Surrogate-model predictions

With surrogate r2SCAN+rVV10, we obtain for tetragonal MgH$_2$(100) on a cubic SrTiO$_3$(100) substrate an interface separation energy of 0.9 J/m^2.
Calculations on tetragonal MoSi$_2$(001) on a cubic TiN(100) substrate with surrogate r2SCAN+rVV10 yield an interface separation energy of 1.62 J/m^2.
Calculations on cubic CoGa(111) on a monoclinic Ta$_2$O$_5$(110) substrate with surrogate r2SCAN+rVV10 (remark: this method failed a lab check: work of separation) yield an interface separation energy of 1.72 J/m^2.
Calculations on the Re(0001)–YAlO$_3$(010) interface with surrogate r2SCAN+rVV10 (remark: this method failed a lab check: a work of adhesion's change between two substrates) yield a work of interfacial separation per unit area of 2.03 J/m^2.
Calculations on C15 YRh$_2$(110) on a β-W(100) substrate with surrogate r2SCAN+rVV10 yield an interface separation energy of 5.09 J/m^2.
Calculations on hexagonal Zr(10$\bar{1}$0) on an orthorhombic LaRh(001) substrate with surrogate r2SCAN+rVV10 yield an interface separation energy of 2.78 J/m^2.
Calculations on trirutile MgSb$_2$O$_6$(001) on a trigonal MgBr$_2$(0001) substrate with surrogate r2SCAN+rVV10 yield an interface separation energy of 0.27 J/m^2.
With surrogate r2SCAN+rVV10, we obtain for cubic TiC(100) on a perovskite Ti$_3$AlN(100) substrate an interface separation energy of 2.81 J/m^2.
With surrogate r2SCAN+rVV10, we obtain for rhombohedral Y$_2$C(0001) on an α-Ti$_3$AlC$_2$(0001) substrate an interface separation energy of 2.8 J/m^2.
With surrogate r2SCAN+rVV10, we obtain for tetragonal Sr$_2$Nb$_5$O$_9$(001) on a tetragonal ZnGeAs$_2$(100) substrate (remark: this method failed a lab check: work of separation) an interface separation energy of 1.35 J/m^2.
Calculations on trigonal Cs$_2$PtC$_2$(10$\bar{1}$0) on an ilmenite-type CaSnO$_3$(10$\bar{1}$4) substrate with surrogate r2SCAN+rVV10 yield an interface separation energy of 0.35 J/m^2.
Calculations on tetragonal AgGaS$_2$(101) on a cubic AlAs(110) substrate with surrogate r2SCAN+rVV10 yield an interface separation energy of 0.79 J/m^2.
Calculations on rhombohedral BiFeO$_3$(11$\bar{2}$0) on a monoclinic LaTaO$_4$(100) substrate with surrogate r2SCAN+rVV10 yield an interface separation energy of 1.58 J/m^2.
With surrogate r2SCAN+rVV10, we obtain for Be(0001) on O-ended PtCoO2(0001) (delafossite structure) (remark: this method has passed no lab check, and failed one on pairs that react) a work of interfacial separation per unit area of 3.94 J/m^2.
With surrogate r2SCAN+rVV10, we obtain for Pnma Pt2Ge3(100) on P63/mmc TlInS2(0001) (remark: this method failed a lab check: work of separation) an interface separation energy of 0.69 J/m^2.
With surrogate r2SCAN+rVV10, we obtain for cubic ScPd$_3$(111) on a λ-LaBO$_3$(011) substrate (remark: this method failed a lab check: work of separation) an interface separation energy of 1.45 J/m^2.
With surrogate r2SCAN+rVV10, we obtain for Fm-3m Co(100) on Fm-3m BaS(100) (remark: this method failed a lab check: work of separation) an interface separation energy of 1.07 J/m^2.
Calculations on the Re(0001)–HfSi(210) interface with surrogate r2SCAN+rVV10 (remark: this method has passed no lab check, and failed one on pairs that react) yield a work of interfacial separation per unit area of 4.3 J/m^2.
With surrogate r2SCAN+rVV10, we obtain for α-Al(111) on a hexagonal TaSi$_2$(0001) substrate an interface separation energy of 3.25 J/m^2.
With surrogate r2SCAN+rVV10, we obtain for pyroxene-type BiGaO$_3$(001) on a monoclinic ZnV$_2$O$_6$(201) substrate an interface separation energy of 0.88 J/m^2.
Calculations on orthorhombic Y$_3$Ge$_5$(010) on a tetragonal HfH$_2$(101) substrate with surrogate r2SCAN+rVV10 yield an interface separation energy of 1.81 J/m^2.
Calculations on cubic Si(110) on a cubic RbI(110) substrate with surrogate r2SCAN+rVV10 yield an interface separation energy of 0.41 J/m^2.
Calculations on P-62m Pt2Ge(10-10) on P21/c ZrO2(11-1) with surrogate r2SCAN+rVV10 (remark: this method failed a lab check: work of separation) yield an interface separation energy of 1.11 J/m^2.
With surrogate r2SCAN+rVV10, we obtain for bcc Na(110) on a hexagonal SrCuAs(10$\bar{1}$0) substrate (remark: this method failed a lab check: work of separation) an interface separation energy of 0.63 J/m^2.